Predictions of a model fitted to DFT for materials that may not exist.

compound  theory  remark  formation energy relative to the pure elements [eV atom⁻¹]
amorphous S51Al32Ti17 oxide  ML-r2SCAN+rVV10  a learned potential made the glass  -2.52
amorphous Se₆₄Ti₂₇S₉  ML-r2SCAN+rVV10  a learned potential made the glass  -0.92
amorphous Ge₄₃S₂₃Te₂₃As₁₁  ML-r2SCAN+rVV10  a learned potential made the glass  -0.03
amorphous ZrO₂/B₂O₃-doped SiO₂ (15.9 mol% ZrO₂ and 5.8 mol% B₂O₃)  ML-r2SCAN+rVV10  a learned potential made the glass  -3.01